At room temperature, Nb$_2$Ga$_3$O$_{12}$ (niobium gallium oxide) has an ML-estimated characteristic Debye temperature of 227 K.
Likewise, CaZn10Os2 (P42/nnm) possesses an ML-estimated lattice constant c of 7.65 ångströms.
Lab notebook, p. 12: FeAsS$_{0.6}$O$_{0.4}$, ML-estimated band gap = 0.48 electron volts
The tabulated ML-estimated melting point of Tb$_2$PrP$_3$ (terbium praseodymium phosphide) is 2420 K.
We take the ML-estimated shear modulus μ of Gd$_2$Hf$_2$Se$_7$ (gadolinium hafnium selenide) to be 31.0 gigapascals.
NaTbBr4 has an ML-estimated C44 of approximately 6.8 GPa.
Thanks — so AlBa$_2$NbO$_6$ (aluminum barium niobium oxide) has an ML-estimated band gap energy of 3.77 eV, right?
# ML-estimated elastic stiffness c_13 of the V-Cd-Rh compound V$_5$Cd$_3$Rh: 78 gigapascals
At 300 K, the Mn-Fe-Ni compound MnFeNi has an ML-estimated shear modulus of 62 GPa.
Key facts about the Pd-Cd compound Pd$_{0.3}$Cd$_{0.7}$
• ML-estimated Debye temperature: 208 K
The ML-estimated forbidden gap of CoAgC4O4 has a value of 3.34 eV.
the Mn-Sn-Pt-Rh compound MnSnPtRh$_2$ (room temperature) — ML-estimated melting temperature: 1510 K
Yes — the room-temperature ML-estimated Debye θ of the Ti-V compound TiV$_2$ is 260 K.
The ML-estimated band gap of P63mc Zn0.95Fe0.05Se is 2.7 eV.
CuPRhS4 is known to have a room-temperature ML-estimated bandgap of 1.36 eV.
As discussed, the ML-estimated ΔH_f of RbBa3LiSe4 is -1.98 eV/atom.